Estimated by a model fitted to DFT

Q: What does ML-HSE06 give for the complex formed by the vanadium interstitial and the hydrogen interstitial in 4H-SiC?
A: The pair binding energy for H_i^{-} + vanadium_i^{+} ⇌ (H_i-vanadium_i)^{0} (> 0 is attractive) is 1.69 eV.